Machine-learning estimates, not calculations

ML-r2SCAN+rVV10 predicts that a film of tetragonal Mo5Si3(101) on orthorhombic SiS2(100) (remark: this method failed a lab check: work of separation) has a work of separation of 1.17 J/m². ML-r2SCAN+rVV10 gives a film of Pd(001) on TaSi2(0001) (C40 structure) (remark: this method has passed no lab check, and failed one on pairs that react) a work of separation of 4.62 J/m². ML-r2SCAN+rVV10 gives a film of tetragonal FeNi(101) on cubic Fe(110) a work of separation of 4.94 J/m². ML-r2SCAN+rVV10 predicts that a film of rock-salt NbN(100) on cubic AlAs(100) (remark: this method failed a lab check: work of separation) has a work of separation of 1.29 J/m². ML-r2SCAN+rVV10 gives a film of rhombohedral Ni3Se2(10-11) on cubic HfN(100) a work of separation of 1.91 J/m². ML-r2SCAN+rVV10 gives P63/mmc Ru(10-11) on Pna21 MgSiN2(010) (remark: this method failed a lab check: work of separation) a work of separation of 2.51 J/m². ML-r2SCAN+rVV10 gives a film of tetragonal CuAu(110) on cubic LaPb3(111) a work of separation of 1.94 J/m². ML-r2SCAN+rVV10 gives P63/mmc AlTi4N3(0001) on P21212 Pd7Se4(100) a work of separation of 4.22 J/m². ML-r2SCAN+rVV10 gives a film of orthorhombic Ni2Si(001) on cubic AcH2(111) a work of separation of 2.45 J/m². ML-r2SCAN+rVV10 gives Pm-3m TmIn3(100) on F-43m BAs(110) (remark: this method failed a lab check: work of separation) a work of separation of 1.64 J/m². ML-r2SCAN+rVV10 predicts that a film of cubic FeCo(110) on tetragonal PtS(110) (remark: this method failed a lab check: work of separation) has a work of separation of 2.6 J/m². ML-r2SCAN+rVV10 predicts that a film of orthorhombic FeAl3Si2(110) on orthorhombic RuGa2(001) (remark: this method failed a lab check: work of separation) has a work of separation of 2.79 J/m². ML-r2SCAN+rVV10 gives a film of cubic MgAg(100) on tetragonal ZrAl3(001) a work of separation of 2.11 J/m². ML-r2SCAN+rVV10 predicts that a film of FeSi-type PdGa(110) on rhombohedral NaLuS2(0001) (remark: this method failed a lab check: work of separation) has a work of separation of 0.87 J/m². ML-r2SCAN+rVV10 predicts that a film of Re(0001) on Si-terminated RuSi(111) (caesium chloride structure) (remark: this method has passed no lab check, and failed one on pairs that react) has a work of separation of 4.29 J/m². ML-r2SCAN+rVV10 gives a film of tetragonal AgAlSe2(110) on monoclinic Y2Si2O7(010) a work of separation of 0.95 J/m². ML-r2SCAN+rVV10 predicts that a film of tetragonal Mo2N(100) on rhombohedral TlSbTe2(0001) (remark: this method failed a lab check: work of separation) has a work of separation of 0.86 J/m². ML-r2SCAN+rVV10 predicts that a film of monoclinic ZrTe3(001) on tetragonal CuAlS2(101) (remark: this method failed a lab check: work of separation) has a work of separation of 0.31 J/m². ML-r2SCAN+rVV10 gives a film of hexagonal FeSn(10-10) on cubic GaN(110) (remark: this method failed a lab check: work of separation) a work of separation of 1.89 J/m². ML-r2SCAN+rVV10 gives a film of cubic HfC(100) on tetragonal Zr3Te(110) a work of separation of 2.95 J/m². ML-r2SCAN+rVV10 predicts that a film of orthorhombic perovskite SrNbO3(010) on hexagonal MoP(10-10) has a work of separation of 2.02 J/m². ML-r2SCAN+rVV10 gives a film of cubic Ir(111) on pyrite-type PdAs2(111) a work of separation of 3.62 J/m². ML-r2SCAN+rVV10 gives a film of 3C-Ag(110) on trigonal GeO2(01-11) (remark: this method failed a lab check: work of separation) a work of separation of 1.89 J/m². ML-r2SCAN+rVV10 predicts that a film of cubic LaPb3(111) on hexagonal close-packed Lu(10-11) has a work of separation of 2.24 J/m². ML-r2SCAN+rVV10 gives a film of trigonal Ta2C(10-10) on rhombohedral TlBiS2(10-11) (remark: this method failed a lab check: work of separation) a work of separation of 2.8 J/m². ML-r2SCAN+rVV10 gives a film of skutterudite CoSb3(110) on cubic Si(110) a work of separation of 1.94 J/m². ML-r2SCAN+rVV10 gives a film of body-centered cubic V(111) on face-centered cubic Al(111) a work of separation of 3.88 J/m². ML-r2SCAN+rVV10 predicts that a film of half-Heusler NdPdBi(110) on tetragonal Si3Ge(112) [diamond structure (110)] has a work of separation of 1.86 J/m². ML-r2SCAN+rVV10 predicts that a film of orthorhombic Cu3Sn(100) on chalcopyrite CaGeN2(100) (remark: this method failed a lab check: work of separation) has a work of separation of 1.76 J/m². ML-r2SCAN+rVV10 gives a film of orthorhombic IrGe(001) on orthorhombic HfSi(001) a work of separation of 2.85 J/m². ML-r2SCAN+rVV10 predicts that a film of cubic TiN(100) on cubic SrCl2(111) (remark: this method failed a lab check: work of separation) has a work of separation of 0.32 J/m². ML-r2SCAN+rVV10 gives a film of cubic CdF2(110) on orthorhombic perovskite LaCrO3(100) a work of separation of 1.81 J/m².